ML estimates for materials that may not exist.

ML-r²SCAN gives La2ScFeO6 (space group P321) (at 300 K) a LTC along the c-axis of 3.14 W/(m K).
ML-r²SCAN+rVV10 predicts that LiFeSeS (space group #2) has a conduction-band density-of-states effective mass of 6.1 m_e.